These calculated values have been blurred a little, so none is exact

Task: estimate the approximate r2SCAN result for Zr migration by the vacancy mechanism in Y2O3 in Ia-3 (bixbyite, on Y's site, paired with a vacancy of Y, charge -2).
Answer: migration energy (in all three dimensions) 3.46 eV

Task: estimate the approximate r2SCAN result for Sn_int [0] in GaAs in F-43m (zinc-blende) (remark: The lowest form's or the saddle's largest moves, in the smaller cell and then in HSE06, add up to over 0.8 Å, so HSE06's value is less sure).
Answer: hopping barrier for long-range diffusion (in all three dimensions) 1.19 eV

Q: What does approximate r2SCAN give for As in interstitial configuration [+5] in Al2O3 in R-3c (corundum) (remark: r2SCAN's barrier changed by +0.56 eV from the smaller supercell to the larger, so it may not be converged in the cell's size)?
A: The rate-limiting migration barrier (in all three dimensions) is 4.68 eV.

Q: What does approximate HSE06 give for the interstitial Sb atom carrying total charge +3 in crystalline InGaZnO4, with Ga and Zn ordered in rows (remark: In r2SCAN a form with the displaced host atom further from the guest, or the host further rearranged, lies up to 0.3 eV below the lowest compact form)?
A: The migration enthalpy (along [0 1 0]) is 0.95 eV.

Q: What does approximate r2SCAN give for interstitial Zr atoms, q = +2 in β-Si3N4 (unpaired electrons: 2)?
A: The migration barrier (along [0 0 1]) is 0.58 eV.

Q: What does approximate r2SCAN give for Zr on the Hf site paired with a Hf vacancy carrying total charge -4 in HfO2 in P21/c (monoclinic)?
A: The energy barrier for diffusion (excluding formation) (along [0 0 1]) is 3.09 eV.

Task: estimate the approximate r2SCAN result for Cr atom at an interstitial site with charge 0 in BN (zinc-blende) (remark: At the highest saddle the closed shell isn't the lowest electronic state).
Answer: long-range migration barrier (in all three dimensions) 4.38 eV

Task: estimate the approximate r2SCAN result for interstitial Hf diffusion in LaAlO3 in R-3c (rhombohedral, charge +2, unpaired electrons: 2) (remark: In HSE06 the form with 0 unpaired electrons is 0.05 eV lower, and its own barrier is 2.66 eV).
Answer: energy barrier for diffusion (excluding formation) (in all three dimensions) 2.46 eV